Estimated by a model fitted to DFT

R32 Ni3Se2(10-11) on Fm-3m KF(100)
functional: ML-estimated r2SCAN+rVV10
remark: this method failed a lab check: work of separation
work of separation (WoS): 0.2 J/m²

CoGe$_2$(110) grown on Nb$_3$B$_4$(001)
functional: ML-estimated r2SCAN+rVV10
work of separation (WoS): 4.3 J/m²

Fd-3m LaNi2(110) on Pmmn RuB2(100)
functional: ML-estimated r2SCAN+rVV10
work of separation (WoS): 3.9 J/m²

Im-3m Fe(110) on Pbcm PbO(100)
functional: ML-estimated r2SCAN+rVV10
remark: this method failed a lab check: work of separation
work of separation (WoS): 1 J/m²

YGa$_2$(10-11) grown on Cu(100)
functional: ML-estimated r2SCAN+rVV10
work of separation (WoS): 2.5 J/m²

CuInS$_2$(101) grown on La$_2$O$_2$Se(01-11)
functional: ML-estimated r2SCAN+rVV10
work of separation (WoS): 0.6 J/m²

TbHg(111) grown on Ru(0001)
functional: ML-estimated r2SCAN+rVV10
work of separation (WoS): 3.5 J/m²

Bi(01-12) grown on TiO$_2$(100) (P4$_2$/mnm)
functional: ML-estimated r2SCAN+rVV10
remark: this method failed a lab check: work of separation
work of separation (WoS): 0.3 J/m²

film of In(101) on TiSi$_2$(001) (C54 structure)
functional: ML-estimated r2SCAN+rVV10
remark: this method has passed no lab check, and failed one on pairs that react
interfacial cleavage energy: 1.7 J/m²

R-3m B6O(01-12) on I4mm BaSrTi2O6(100) [perovskite (110)]
functional: ML-estimated r2SCAN+rVV10
work of separation (WoS): 2.2 J/m²

Pm-3m SmRh(110) on P-31c Ti6O(0001)
functional: ML-estimated r2SCAN+rVV10
work of separation (WoS): 3.6 J/m²

Nb$_3$Si(100) grown on tetragonal ZrO$_2$(001)
functional: ML-estimated r2SCAN+rVV10
remark: this method failed a lab check: work of separation
work of separation (WoS): 2.3 J/m²